About these data: all values are estimated by a machine-learned model of the named method and are neither calculated nor measured. Some random noise has been added.

Note on the 1NN complex of the Cl interstitial with a single vanadium interstitial in hexagonal La2O3: association energy (energy released on pairing, with all species neutral) with ML-predicted HSE06 is 4.0 eV.
[ML-predicted HSE06] The defect binding energy (pair and separate parts all uncharged, positive means bound) for one Ge atom in place of a host Sn atom and an extra Al atom between lattice sites on neighbouring sites in rutile SnO2 is 1.0 eV.
For the cumulative binding energy for a vacancy decorated with two C and two In on adjacent substitutional sites in Ge (Fd-3m) (remark: all defects neutral), the ML-predicted HSE06 value is 2.3 eV.
Estimated neutral-state binding energy for a single Ti interstitial next to one Te atom in place of a host O atom in bixbyite Y2O3 (ML-predicted HSE06): 0.6 eV.
The table lists the ML-predicted r2SCAN relaxed adhesion energy (work per area to split the interface, minimized over which surface keeps the impurity) for the Ru(0001)-on-SrO(110) (rock salt structure) interface carrying 3.6 atoms of O per square nanometre (remark: not checked against measurements) as 1.0 J/m².
